Values estimated by a neural network for possibly hypothetical materials:

## Ba3PbO4 (space group R3m), (11-20) surface
ML-r²SCAN results
surface formation energy: 0.5 J/m²

## KLiCrO4 (space group P31c)
ML-r²SCAN results
high-frequency dielectric constant: 2.7

## body-centered cubic Mg, V as a dilute alloying solute
ML-r²SCAN results
E$_{sol}$ relative to the pure solute element: 0.9 eV

## GaHf$_{2}$Sb$_{3}$ (001) surface (space group P$\bar{4}$m2, tetragonal)
ML-r²SCAN results
E$_{ads}$(F) from r2SCAN: -0.9 eV

## Li$_{2}$O$_{4}$PaRb (space group Cm, monoclinic), O vacancy defect (VO)
ML-HSE results
remark: further charges may be stable
(+/0) defect level above the top of the valence band: 3.9 eV

## KSb$_{0.25}$Nb$_{0.75}$O$_{3}$–LaGaO$_{3}$ heterointerface grown on LaScO$_{3}$(001)
an ML model of a dielectric-dependent hybrid with spin–orbit coupling results
remark: this method failed a lab check
conduction band step from KNb$_{0.75}$Sb$_{0.25}$O$_{3}$ to LaGaO$_{3}$: 2.3 eV

## Pd$_{16}$SiZr$_{12}$ (space group Cm, monoclinic)
ML-r²SCAN results
estimated band gap: 0.0 eV

## silicon aluminum oxynitride glass (Si$_{0.51}$Al$_{0.49}$O$_{0.39}$N$_{0.91}$)
ML-r2SCAN+rVV10 results
remark: a learned potential made the glass
formation energy E$_{f}$: -1.7 eV/atom

## AlC$_{4}$Ge$_{3}$NaSi$_{7}$ (010) surface (space group C2/m, monoclinic)
ML-r²SCAN results
valence band maximum below the vacuum level: 4.3 eV

## crystalline Tl on amorphous Al2O3 with 4.5 O/nm² between them
ML-r²SCAN results
remark: a learned potential made the glass
work of separation with slabs frozen at the interface geometry: 2.0 J/m²

## B$_{4}$GaNb (111) surface (space group Pmmm, orthorhombic)
ML-r²SCAN results
WF: 4.4 eV

## Ba$_{3}$CaSe$_{4}$ (space group Cmmm, orthorhombic)
ML-GW (G0W0@r2SCAN) results
estimated band gap: 3.5 eV

## ErRhRuTa (111) surface (space group F$\bar{4}$3m, cubic)
ML-r²SCAN results
surface formation energy: 1.7 J/m²

## AlAs/In0.5Al0.5As on GaAs(001)
ML-HSE06 with spin–orbit coupling results
remark: this method failed a lab check
valence band step from In$_{0.5}$Al$_{0.5}$As to AlAs: -0.4 eV

## P$_{2}$S$_{6}$Sr (space group C2/c, monoclinic)
ML-r²SCAN results
high-frequency dielectric constant: 4.9

## Fm-3m KCl(110) on P42/mnm TiO2(100)
ML-r2SCAN+rVV10 results
remark: this method failed a lab check
separation work: 0.4 J/m²